Read every value below as a machine-learned estimate of what the stated method would give, not as a calculation or measurement. Some random noise has been added.

The predicted relaxed film-substrate work of separation for Sn(100) in contact with MoB2(10-14) (rhombohedral MoB2 type) across an interface containing F at an areal density of 2.1 nm^-2 (remark: not checked against measurements), using estimated r2SCAN, is 0.85 J/m2.
When Ga2O3(100) (β-gallia structure) coated with Ca(001), with 1.0e15 atoms/cm² of H at the boundary (remark: not checked against measurements) is treated with estimated r2SCAN, the interfacial work of separation is 0.92 J/m2.
The entry for In(101) on TaN(10-10) (tungsten carbide structure) with 11.3 atoms/nm² of N where the two meet (remark: this method has passed no lab check, and failed one on pairs that react) records the estimated r²SCAN+rVV10 relaxed separation energy per unit area as 0.91 J/m2.
In estimated r²SCAN+rVV10, the work of separation after relaxation associated with a layer of Sc(0001) on a substrate of Si2N2O(110) (sinoite type) with a sheet density of 1.3e15 B atoms per cm² sandwiched between them (remark: this method failed its lab check) is 2.02 J/m2.
The estimated r2SCAN value of the separation energy per unit area (after relaxation, impurity kept on the side that minimizes the energy) for the Pb(111)-on-Si-terminated RuSi(111) (caesium chloride type) interface carrying 10.7 atoms of S per square nanometre (remark: not checked against measurements) is 0.61 J/m2.
If estimated r²SCAN+rVV10 is used for TiSi-terminated Ti5Si3(0001) (Mn5Si3 type) covered first with an amount of O equivalent to 1/4 ML and then with TiN(001) (remark: this method has passed no lab check, and failed one on pairs that react), the resulting work of separation (relaxed separated slabs minus the joined interface, per unit area, with the impurity on its preferred side) is 1.7 J/m2.
The estimated r2SCAN data give the interfacial work of separation (both surfaces relaxed, impurity retained by the one that binds it more strongly) for an interface holding 3.4 atoms of N per square nanometre between Ir(111) and Ta2C(0001) (anti-CdI2 type) (remark: not checked against measurements) as 4.07 J/m2.
For reference, the estimated r2SCAN work of adhesion (energy per area to part the interface into relaxed surfaces, leaving the impurity where the energy is lower) for Sr(111)/Ta2C(01-11) (anti-CdI2 type) with Ti impurities at 5.0e14 cm⁻² between film and substrate (remark: not checked against measurements) is 1.69 J/m2.
Estimated r2SCAN puts the separation energy per unit area (after relaxation, impurity kept on the side that minimizes the energy) for Ti(0001) bonded to LaScO3(010) (orthorhombic perovskite type) with 0.54 ML of C in between (remark: not checked against measurements) at about 2.5 J/m2.
Q: What is the estimated r2SCAN relaxed interfacial work of separation for the Ni(001)/MgTiO3(10-14) (ilmenite type) interface with S at 6.7 atoms per nm² (remark: not checked against measurements)? A: 0.2 J/m2.
For Ti(0001) in contact with ScN(001) (rock salt type) across an interface containing an amount of H equivalent to 0.40 ML (remark: not checked against measurements), the relaxed separation energy per unit area expected from estimated r2SCAN is about 3.2 J/m2.
For the interface between Ag(001) and TiN(001) (rock salt type) containing 13.7 atoms of Al per square nanometre (remark: this method has passed no lab check, and failed one on pairs that react), we find the estimated r²SCAN+rVV10 relaxed separation work to be 1.73 J/m2.
Note on Ta2Si(112) (CuAl2 type) coated with Au(111), with Cl impurities at 3.4e14 cm⁻² at the boundary (remark: this method has passed no lab check, and failed one on pairs that react): work of separation with estimated r²SCAN+rVV10 is about 0.96 J/m2.
[estimated r²SCAN+rVV10] The interfacial work of separation for an overlayer of Cr(110) on Y2O3(110) (bixbyite type) with Cl at an areal density of 5.1 nm^-2 at the buried interface (remark: this method failed a lab check: a work of adhesion's change between two substrates) is 0.83 J/m2.
Estimated r2SCAN separation energy per unit area (after relaxation, impurity kept on the side that minimizes the energy) for an interface holding 3.8e14 H atoms per square centimetre between Rh(111) and Ta-terminated TaN(0001) (tungsten carbide structure) (remark: not checked against measurements): 4.96 J/m2.
Here the relaxed work of separation (impurity left on the energetically preferred surface) for an overlayer of Mo(110) on B-terminated TiB2(0001) (aluminium diboride type) with N at 0.94 monolayer coverage at the buried interface (remark: this method has passed no lab check, and failed one on pairs that react) is given by estimated r²SCAN+rVV10 as 2.52 J/m2.
Turning to Cu(111) in contact with HfN(001) (rock salt type) across an interface containing 7.8e14 atoms/cm² of F (remark: this method has passed no lab check, and failed one on pairs that react), the estimated r²SCAN+rVV10 relaxed separation work (lower of the values for leaving the impurity on the film or on the substrate) amounts to 0.78 J/m2.
System: the Pt(001)/ZrO2(001) (tetragonal zirconia structure) interface after the addition of S impurities at 1.4e15 cm⁻² (remark: this method failed a lab check: a work of adhesion's change between two substrates); functional: estimated r²SCAN+rVV10; relaxed work of separation: 0.5 J/m2.
